Surrogate-model predictions

surrogate r2SCAN+rVV10 predicts that La(001) on SrO(110) (rock salt structure) (remark: this method failed a lab check: a work of adhesion's change between two substrates) has a work of separation of 1.5 J m-2.
surrogate r2SCAN+rVV10 predicts that the Sr(001)/MgTiO3(10−14) interface (remark: this method failed a lab check: a work of adhesion's change between two substrates) has a work of separation of 1 J m-2.
surrogate r2SCAN+rVV10 predicts that the cubic Al(100)/tetragonal Mo2B(001) interface has a work of separation of 4.4 J m-2.
surrogate r2SCAN+rVV10 predicts that P4/mbm Nb3Si2(100) on Pm-3m PaIr3(111) has a work of separation of 4.2 J m-2.
surrogate r2SCAN+rVV10 gives P63/mmc Tc(10-10) on P42/mnm Ti2N(111) a work of separation of 4.8 J m-2.
surrogate r2SCAN+rVV10 gives the cubic ScPt(110)/cubic Na2Se(111) interface (remark: this method failed a lab check: work of separation) a work of separation of 0.5 J m-2.
surrogate r2SCAN+rVV10 predicts that P4/nmm Ta2Se(001) on I4/mmm NbGa3(101) has a work of separation of 0.7 J m-2.
surrogate r2SCAN+rVV10 gives the orthorhombic Cu2GeTe3(121)/trigonal BaSb2O6(11-20) interface (remark: this method failed a lab check: work of separation) a work of separation of 1.1 J m-2.
surrogate r2SCAN+rVV10 gives the orthorhombic BaPd(010)/orthorhombic Cu3Sn(001) interface a work of separation of 1.2 J m-2.
surrogate r2SCAN+rVV10 predicts that the tetragonal V5Si3(100)/orthorhombic PtO2(010) interface (remark: this method failed a lab check: work of separation) has a work of separation of 4.9 J m-2.
surrogate r2SCAN+rVV10 predicts that the orthorhombic YGe3(010)/cubic LaMg3(110) interface has a work of separation of 2.3 J m-2.
surrogate r2SCAN+rVV10 gives the tetragonal CoGa3(001)/cubic NbN(100) interface a work of separation of 2.2 J m-2.